Rough figures, taken from calculations and perturbed at random

1. beta-Si₃N₄, Si–Mg defect pair (Si_N–Mg_Si): approximate hybrid DFT (HSE06) complex binding energy (positive = bound) for (Mg_Si-Si_N)³⁻ formed from Mg_Si²⁻ + Si_N⁻ -1.33 eV
2. h-BN (space group P6₃/mmc), H–Mg defect pair (Hᵢ–Mg_B): approximate hybrid DFT (HSE06) (0/2-) level relative to the valence band maximum 4.79 eV